# Machine-learning estimates for materials that may not exist (not first-principles results)

With ML-HSE06 hybrid DFT, we obtain for F on the Se site in P1 Rh1 Se1 [P2<sub>1</sub>3, #198] (remark: further charges may be stable) a (+1/0) defect level above the top of the valence band of 1.54 eV. Calculations on B on S's site in Mg2OS [P21/m] with ML-HSE06 hybrid DFT (remark: further charges may be stable) yield a (+1/0) defect level above the top of the valence band of 1.81 eV. Calculations on Ga on the Ge site in Cu1 Ge1 S7 Y3 [P6<sub>3</sub>, #173] with ML-r2SCAN with HSE06 band edges (remark: further charges may be stable) yield a (+1/0) defect level above the top of the valence band of 0.17 eV. Calculations on a Bi interstitial in Bi1 Li7 Se2 [Ibam, #72] with ML-HSE06 hybrid DFT (remark: further charges may be stable) yield a (+1/0) defect level above the top of the valence band of 0.72 eV. Calculations on a P-on-Cd antisite defect in Al1 Cd4 P1 Te4 [P3, #143] with ML-r2SCAN with HSE06 band edges (remark: further charges may be stable) yield a (+1/0) defect level above the top of the valence band of 0.89 eV. With ML-r2SCAN with HSE06 band edges, we obtain for a Rb-on-Tl antisite defect in In1 O4 Rb2 Tl1 [P2/m, #10] (remark: further charges may be stable) a (+1/0) defect level above the top of the valence band of 0.72 eV. Calculations on N vacancy in BeSiN2 [I-42d] with ML-HSE06 hybrid DFT (remark: further charges may be stable) yield a (+1/0) defect level above the top of the valence band of 4.20 eV. Calculations on Li on the Mg site in olivine-type Mg<sub>2</sub>GeSe<sub>4</sub> with ML-HSE06 hybrid DFT (remark: further charges may be stable) yield a (+1/0) defect level above the top of the valence band of 0.22 eV. With ML-HSE06 hybrid DFT, we obtain for vanadium on the Hg site in Cd2 Hg1 Se3 [Cc, #9] (remark: further charges may be stable) a (+1/0) defect level above the top of the valence band of 0.75 eV. With ML-DD-RSH-CAM, we obtain for interstitial H in CdSbP [C2] (remark: further charges may be stable) a (+1/0) defect level above the top of the valence band of 0.66 eV. With ML-HSE06 hybrid DFT, we obtain for Sm on the Bi site in Bi2 Ge3 O9 [P6<sub>3</sub>/m, #176] (remark: further charges may be stable; 4f levels left out) a (+1/0) defect level above the top of the valence band of 0.43 eV. With ML-HSE06 hybrid DFT, we obtain for Te on As's site in BeSnAsP [I212121] (remark: further charges may be stable) a (+1/0) defect level above the top of the valence band of 1.27 eV.